Estimates from a network trained on simulations for real and hypothetical materials (not calculations):

When an Al₀.₅₆₂₅Ga₀.₄₃₇₅As₀.₆₈₇₅P₀.₃₁₂₅/Si₁₋ₓGeₓ (x = 0.21875) heterostructure (substrate: Ge(110)) is calculated with ML-HSE06 + spin-orbit coupling (remark: this method failed a lab check), the barrier height for electrons going from Al₀.₅₆₂₅Ga₀.₄₃₇₅As₀.₆₈₇₅P₀.₃₁₂₅ to Si₀.₇₈₁₂₅Ge₀.₂₁₈₇₅ is -0.48 eV.